Surrogate-model predictions

ML-r²SCAN+rVV10 predicts that I-42d CdGeAs2(110) on F-43m Li2AgSb(110) has a W_sep of 0.9 J/m^2.
ML-r²SCAN+rVV10 predicts that a film of scandium monogermanide (010) on titanium dioxide (112) [I4₁/amd] (remark: this method failed a lab check: work of separation) has a W_sep of 1.8 J/m^2.
ML-r²SCAN+rVV10 predicts that a film of hafnium digermanide (021) on indium arsenide (110) (remark: this method failed a lab check: work of separation) has a W_sep of 0.9 J/m^2.
ML-r²SCAN+rVV10 gives a film of zirconium disilicide (021) on AlInP₂(100) [zincblende (110)] (remark: this method failed a lab check: work of separation) a W_sep of 1.4 J/m^2.
ML-r²SCAN+rVV10 predicts that P6/mmm ScB2(10-11) on Im-3m V(110) has a W_sep of 4.3 J/m^2.
ML-r²SCAN+rVV10 gives a film of niobium monoxide (100) on lead(110) a W_sep of 2 J/m^2.
ML-r²SCAN+rVV10 gives a film of trinickel silicide (110) on strontium cyanamide (011̄2) (remark: this method failed a lab check: work of separation) a W_sep of 1.2 J/m^2.
ML-r²SCAN+rVV10 gives a film of ruthenium aluminide (100) on titanium diantimonide (101) a W_sep of 4.7 J/m^2.
ML-r²SCAN+rVV10 predicts that a film of molybdenum digermanide (101) on IrGe(011) has a W_sep of 3.2 J/m^2.
ML-r²SCAN+rVV10 gives a film of nickel(100) on sodium bromide (110) (remark: this method failed a lab check: work of separation) a W_sep of 0.7 J/m^2.
ML-r²SCAN+rVV10 predicts that a film of Pt₃Ge(112) on bismuth oxyselenide (103) (remark: this method failed a lab check: work of separation) has a W_sep of 1.5 J/m^2.
ML-r²SCAN+rVV10 gives a film of CoGa(110) on Gd₂BiO₂(103) a W_sep of 1.5 J/m^2.
ML-r²SCAN+rVV10 predicts that a film of molybdenum phosphide (0001) on YCu₅(101̄0) has a W_sep of 3.5 J/m^2.
ML-r²SCAN+rVV10 predicts that Mo-terminated cubic perovskite-type strontium molybdate(IV) (001) with a rhodium(001) overlayer (remark: this method has passed no lab check, and failed one on pairs that react) has a W_sep of 3 J/m^2.
ML-r²SCAN+rVV10 predicts that a film of ScPt(110) on cadmium germanium arsenide (110) (remark: this method failed a lab check: work of separation) has a W_sep of 1.9 J/m^2.
ML-r²SCAN+rVV10 predicts that P-31m SrSb2O6(10-12) on Cmc21 Ca3Ti2O7(100) has a W_sep of 1.3 J/m^2.